Ca3Te2F2 [I213, no. 199], F_i center, growth conditions giving the lowest defect formation energy by ML-r2SCAN+rVV10 with HSE06 band edges (remark: further charges may be stable) -> formation energy with Fermi level at valence band top (charge +1) 1.09 eV
ordered Ga0.5Al0.5As [I-42d, no. 122], vanadium on the Ga site, growth conditions giving the lowest defect formation energy by ML-r2SCAN with HSE06 band edges (remark: further charges may be stable) -> formation energy with Fermi level at valence band top (charge +1) 1.25 eV